Neural-network predictions for known or invented materials (not simulated directly).

When Fm-3m RbF(100) on Fm-3m HfN(100) is calculated with ML-r2SCAN+rVV10 (remark: this method failed a lab check), the work of separation is 0.85 J/m^2.
We ran ML-DFT-PBEsol on Cu3Al2 in P-3m1 and found that its bulk resistivity at room temperature is 5.1 micro-ohm cm.
We ran ML-r2SCAN+rVV10 on Mg2Th3Sr2Ba2As8(100) surface in P21 (from the bulk band edges) and found that its ionization potential (IP) is 4.12 eV.
When sulfur at the nitrogen position in strontium calcium titanium nitride SrCa3TiN4 in I41/a is calculated with ML-hybrid DFT (HSE06) (remark: further charges may be stable), the (+1/0) thermodynamic transition level above the valence band edge is 2.49 eV.
We ran ML-r2SCAN+rVV10 with HSE06 band edges on a film of Ho2O3(110) [Ia-3] on SnO2(110) [P42/mnm] (remark: 4f levels left out) and found that its valence band offset of Ho2O3 with respect to SnO2 is 0.83 eV.
When the (10-11) surface of CdPdF6 in R-3 (from the bulk band edges) is calculated with ML-r2SCAN+U, the ionization potential (IP) is 9.57 eV.
When Ca2Mg2Cu2H3Br9 in P-1 is calculated with ML-r2SCAN and HSE06, the total (electronic + ionic) dielectric constant is 8.1.
When a film of Cu(001) on Mg2SiO4(100) (olivine structure) is calculated with ML-r2SCAN+rVV10 with HSE06 band edges, the n-type SBH is 3.30 eV.
We ran ML-DFT (r2SCAN) on the neutral sulfur vacancy in ScMg3LiAs2S2 in P2/m (S-rich regime) and found that its energy of formation is 4.89 eV.
We ran ML-r2SCAN+rVV10 on SnBi8Se in R3m and found that its ΔEf is -0.05 eV per atom.
We ran ML-r2SCAN+rVV10 on NiAs (nickel arsenide) in P42/mmc and found that its plasma frequency is 5.40 eV.
We ran ML-r2SCAN+rVV10 on GaTlSrTe4S in Pna21 and found that its electron effective mass m* is 0.45 m0.